Values estimated by a neural network (not calculations).

We ran ML-DFT-r2SCAN on La3AgSiO7 (P63) and found that its effective hole mass is 4.1 m_0.

We ran ML-DFT-r2SCAN on Rb2Cd4Si3O11 (P-1) and found that its effective hole mass is 6.5 m_0.

We ran ML-r²SCAN+rVV10 on KAgBiCl6 (C2) and found that its effective hole mass is 12.2 m_0.

We ran ML-r²SCAN+rVV10 on Sr12Po3TeSe8 (P1) and found that its effective hole mass is 0.81 m_0.

We ran ML-r²SCAN+rVV10 on K6Rb4Ca5Br20 (P3m1) and found that its effective hole mass is 6.3 m_0.

When Ag4PtTa2S8 (P-1) is calculated with ML-DFT-r2SCAN, the effective hole mass is 1.45 m_0.

When Na3AlS3 (C2/m) is calculated with ML-r²SCAN+rVV10, the effective hole mass is 2.76 m_0.

When Ca4Hf3TiO12 (Cmcm) (carriers: holes) is calculated with ML-HSE06 with spin-orbit coupling where it matters, averaged at 300 K, over all directions, the average hole effective mass (HSE06) is 2.01 m_0.

When Mg15Zr2V3In2SiO27 (Pm) is calculated with ML-r²SCAN+U, the effective hole mass is 16.0 m_0.

We ran ML-DFT-r2SCAN on LaSmO3 (P-3m1) and found that its effective hole mass is 1.96 m_0.

When PbSiC2 (P-4m2) is calculated with ML-DFT-r2SCAN, the effective hole mass is 0.53 m_0.

When CaMg2Cd2Cl10 (I4/mmm) is calculated with ML-r²SCAN+rVV10, the effective hole mass is 3.4 m_0.